Formula	Symmetry	Functional	Elastic stiffness constant C12 [GPa]
ScNiRh4Al2	P4/mmm	ML-DFT (r2SCAN)	120
rhombohedral Hf7Sc8TiNi2Au14	R3m	ML-DFT (r2SCAN)	107
tetragonal Rh6InSb	I4/mmm	ML-DFT (r2SCAN)	166
Zr2MnAl	P4/mmm	ML-DFT (r2SCAN)	69
MoAsPO7	F23	ML-r²SCAN+U	44
rhombohedral Ca6Nb2V3O17	R3m	ML-r²SCAN+U	104
monoclinic Sr2Be8TcPt10	C2/m	ML-DFT (r2SCAN)	105
hexagonal YTiGeGa	P63mc	ML-DFT (r2SCAN)	67
hexagonal Au2ScAl2	P63/mmc	ML-DFT (r2SCAN)	107
rhombohedral BeGa4As4S	R3m	ML-DFT (r2SCAN)	42
cubic LiIrIn2	Fm-3m	ML-DFT (r2SCAN)	109
monoclinic MnTeSe4	C2/m	ML-r²SCAN+rVV10	19